Surrogate-model predictions

* monoclinic hafnium dioxide, pair made of a chromium interstitial and a nickel interstitial: estimated HSE06 hybrid DFT binding energy (positive if they attract) (Fermi level at mid-gap) 0.16 eV
* α-aluminium oxide in R3̄c, pair made of substitutional beryllium on the aluminum site and substitutional yttrium on the aluminum site: estimated HSE06 hybrid DFT binding energy (positive if they attract) (Be_Al(+1) + Y_Al(+1) → Be_Al–Y_Al(+2)) 0.62 eV
* alpha-quartz silicon dioxide, pair made of substitutional boron on the silicon site and a copper interstitial: surrogate HSE06 hybrid DFT binding energy (positive if they attract) (Fermi level at mid-gap) 1.67 eV
* germanium, pair made of a substitutional magnesium impurity and a substitutional antimony impurity: estimated HSE06 hybrid DFT binding energy (positive if they attract) (between neutral defects) 1.56 eV
* aluminium nitride, pair made of a cobalt interstitial and a potassium interstitial: ML-HSE06 hybrid DFT binding energy (positive if they attract) (Co_i(-1) + K_i(+1) + e⁻ → Co_i–K_i(-1)) 1.11 eV
* elemental silicon, pair made of a substitutional silver impurity and a silicon vacancy: ML-HSE06 hybrid DFT binding energy (positive if they attract) (Ag_Si(+1) + v_Si(0) → Ag_Si–v_Si(+1)) 3.01 eV
* gallium(III) nitride, pair made of substitutional molybdenum on the gallium site and a carbon interstitial: ML-estimated HSE06 hybrid DFT binding energy (positive if they attract) (Mo_Ga(+1) + C_i(+1) → Mo_Ga–C_i(+2)) 0.54 eV
* zincblende carborundum, pair made of substitutional beryllium on the silicon site and a cobalt interstitial: estimated HSE06 hybrid DFT binding energy (positive if they attract) (Be_Si(-1) + Co_i(+1) → Be_Si–Co_i(0)) 2.46 eV
* cubic diamond (carbon), pair made of a substitutional germanium impurity and a sodium interstitial: ML-HSE06 hybrid DFT binding energy (positive if they attract) (Fermi level at mid-gap) -0.12 eV
* monoclinic zirconium oxide, pair made of substitutional aluminum on the zirconium site and substitutional tantalum on the zirconium site: ML-estimated HSE06 hybrid DFT binding energy (positive if they attract) (Al_Zr(-1) + Ta_Zr(+1) → Al_Zr–Ta_Zr(0)) 0.34 eV
* indium(III) phosphide, pair made of substitutional nitrogen on the phosphorus site and substitutional yttrium on the indium site: ML-HSE06 hybrid DFT binding energy (positive if they attract) (N_P(0) + Y_In(0) → N_P–Y_In(0)) 0.39 eV
* 2H-MoS2 in P63/mmc, Ca on Mo's site next to Zn on Mo's site: ML-estimated HSE06 hybrid DFT binding energy (positive if they attract) (Ca_Mo(0) + Zn_Mo(0) → Ca_Mo–Zn_Mo(0)) 1.37 eV